Surrogate-model predictions for possibly hypothetical materials.

ZnGeF4 (P21); ML-r2SCAN (remark: without LO-TO splitting); highest Γ-point phonon frequency: 555 cm^-1